Rough figures, taken from calculations and perturbed at random

monoclinic ZrO2, Cl atom occupying an O site paired with a V_O vacancy by approximate HSE06 → association energy for Cl_O(-1) + v_O(-1) → Cl_O–v_O(-2) 0.15 eV
wurtzite ZnO, S replacing an O atom next to a Zn atom at an interstitial site by approximate HSE06 → defect-pair binding energy for S_O(0) + Zn_i(+2) → S_O–Zn_i(+2) 0.02 eV
silicon, B on Si's site next to interstitial Ni by approximate HSE06 → binding energy of the neutral pair 0.37 eV
monoclinic HfO2, Nb_Hf-S_O complex by approximate HSE06 (remark: a level of Nb_Hf–S_O may be missing) → neutral-state association energy 0.72 eV
wurtzite GaN, In_Ga substitutional defect adjacent to a vacancy on the Ga sublattice by approximate HSE06 (remark: In_Ga–v_Ga(+1) can rearrange into a lower defect; In_Ga–v_Ga can rearrange into a lower defect) → binding energy (attraction positive) for In_Ga(0) + v_Ga(+1) → In_Ga–v_Ga(+1) -0.43 eV
3C-SiC, N at a site normally held by C in the first coordination shell of the H interstitial by approximate HSE06 → energy released by the reaction N_C(+1) + H_i(-1) → N_C–H_i(0) 1.14 eV
zinc-blende GaAs, one H atom in an interstitial position with the As vacancy as its nearest neighbour by approximate HSE06 (remark: v_As–H_i can rearrange into a lower defect; v_As can rearrange into a lower defect) → association energy for v_As(-1) + H_i(+1) → v_As–H_i(0) 2.07 eV
c-BN, C on B's site next to Si on B's site by approximate HSE06 → binding energy with the Fermi level at mid-gap -1.27 eV